ML estimates for possibly hypothetical materials (not simulated directly).

[ML-HSE06 hybrid DFT] MnZnI₄ (No. 110): estimated band gap = 3.57 eV
[ML-r2SCAN+rVV10 with HSE06 band edges] Bi₂FeTe₄ (No. 166), Fe_Bi center (remark: further charges may be stable): E(+/0) - E_VBM = 0.23 eV
[ML-r2SCAN+U] Li2Mn2F7 (P-1), (100) surface: surface energy per unit area = 0.38 J m⁻²
[ML-r2SCAN meta-GGA] amorphous Ni36Na50W14 (remark: a learned potential made the glass; the modulus is about 15% above a fully relaxed glass's): modulus of elasticity = 30.4 GPa